Surrogate-model predictions

## Fm-3m CaS(100) on P21/c ZrO2(111)
ML-r²SCAN+rVV10 results
work of separation: 0.79 J/m²

## Pm-3m KTaO3(100) on P4mm PbTiO3(100)
ML-r²SCAN+rVV10 results
work of separation: 1.19 J/m²

## cubic Mo3Ge(111)/rhombohedral TlBiS2(0001)
ML-r²SCAN+rVV10 results
remark: this method failed a lab check: work of separation
work of separation: 1.68 J/m²

## cubic TbZn(110)/orthorhombic MoP2(111)
ML-r²SCAN+rVV10 results
work of separation: 2.91 J/m²

## orthorhombic MoGe2(100)/tetragonal Mo2B(101)
ML-r²SCAN+rVV10 results
work of separation: 3.93 J/m²

## cubic LuPd(100)/tetragonal FePd(001)
ML-r²SCAN+rVV10 results
work of separation: 3.35 J/m²

## tetragonal AlInAs2(100) [zincblende (110)]/tetragonal ZnGa2Te4(100)
ML-r²SCAN+rVV10 results
work of separation: 0.5 J/m²

## Ga(010) on Ni2Si(100) (Co2Si structure)
ML-r²SCAN+rVV10 results
remark: this method has passed no lab check, and failed one on pairs that react
work of separation: 2.71 J/m²

## cubic CsCl(110)/cubic Mg2GeO4(110)
ML-r²SCAN+rVV10 results
work of separation: 1.08 J/m²

## P4/mmm FePt(100) on P63/mcm Ti5Si3(0001)
ML-r²SCAN+rVV10 results
work of separation: 4.48 J/m²

## hexagonal Ru(10-10)/hexagonal V2AlC(0001)
ML-r²SCAN+rVV10 results
work of separation: 6 J/m²

## orthorhombic CrB(111)/monoclinic ZrTe3(001)
ML-r²SCAN+rVV10 results
work of separation: 1.04 J/m²

## cubic CoAl(100)/tetragonal MnPt(110)
ML-r²SCAN+rVV10 results
work of separation: 4.81 J/m²

## SnSe(010) (Cmcm)/cubic MgS(100)
ML-r²SCAN+rVV10 results
work of separation: 0.4 J/m²

## R-3m NaInS2(10-14) on F-43m CdTe(110)
ML-r²SCAN+rVV10 results
work of separation: 0.28 J/m²

## Fm-3m Co2MnGe(100) on Pa-3 PdAs2(100)
ML-r²SCAN+rVV10 results
work of separation: 3.01 J/m²

## monoclinic Sr2Ru3O10(10-1)/cubic KMgH3(100)
ML-r²SCAN+rVV10 results
remark: this method failed a lab check: work of separation
work of separation: 1.44 J/m²

## tetragonal TiGa3(001)/hexagonal NbB2(0001)
ML-r²SCAN+rVV10 results
work of separation: 4.62 J/m²

## cubic LiGa(111)/tetragonal NbPd3(112)
ML-r²SCAN+rVV10 results
work of separation: 1.98 J/m²

## Sc(0001) on GeO2(0001) (quartz structure)
ML-r²SCAN+rVV10 results
remark: this method failed a lab check: a work of adhesion's change between two substrates
work of separation: 3.59 J/m²

## cubic CeO2(111)/tetragonal SnO(001)
ML-r²SCAN+rVV10 results
work of separation: 0.29 J/m²

## cubic Bi2Ru2O7(111)/orthorhombic Cu2GeTe3(101)
ML-r²SCAN+rVV10 results
work of separation: 1.27 J/m²

## trigonal PtSe2(0001)/rhombohedral MgAl2Se4(0001)
ML-r²SCAN+rVV10 results
remark: this method failed a lab check: work of separation
work of separation: 0.31 J/m²

## tetragonal Ti5Se4(100)/cubic Au(110)
ML-r²SCAN+rVV10 results
work of separation: 1.3 J/m²

## Au(001)/Ti-terminated TiB2(0001)
ML-r²SCAN+rVV10 results
remark: this method has passed no lab check, and failed one on pairs that react
work of separation: 4.43 J/m²

## Fm-3m Pd(111) on Fd-3m Fe3O4(111)
ML-r²SCAN+rVV10 results
work of separation: 3.46 J/m²

## monoclinic TiO(201)/cubic GaSb(110)
ML-r²SCAN+rVV10 results
remark: this method failed a lab check: work of separation
work of separation: 1.43 J/m²

## cubic Rh(100)/cubic Ti3AlC(111)
ML-r²SCAN+rVV10 results
work of separation: 6.07 J/m²

## cubic Pb(100)/monoclinic MgWO4(110)
ML-r²SCAN+rVV10 results
remark: this method failed a lab check: work of separation
work of separation: 0.39 J/m²

## I4/mcm Ta2Ni(110) on R-3 MgTiO3(0001)
ML-r²SCAN+rVV10 results
remark: this method failed a lab check: work of separation
work of separation: 2.87 J/m²

## cubic NiSi2(111)/rhombohedral AgScO2(0001)
ML-r²SCAN+rVV10 results
remark: this method failed a lab check: work of separation
work of separation: 1.99 J/m²

## monoclinic Pd7Se2(10-1)/cubic AgCl(100)
ML-r²SCAN+rVV10 results
remark: this method failed a lab check: work of separation
work of separation: 1.25 J/m²